Learned estimates of DFT results (not simulated directly)

When W(110)/β-NaFeO2-structured MgSiN2(100) is calculated with ML-r2SCAN+rVV10 with HSE06 band edges, the n-type barrier height is 2.8 eV.
When Re(0001)/wurtzite-structured BeO(10−10) is calculated with ML-r2SCAN+rVV10 with HSE06 band edges, the n-type barrier height is 5.4 eV.
When CuAu(101)/bismite-structured Bi2O3(010) is calculated with ML-r2SCAN+rVV10 with HSE06 band edges, the n-type barrier height is 1.4 eV.
When V(110)/fluorite-structured BaF2(111) is calculated with ML-r2SCAN+rVV10 with HSE06 band edges, the n-type barrier height is 2.1 eV.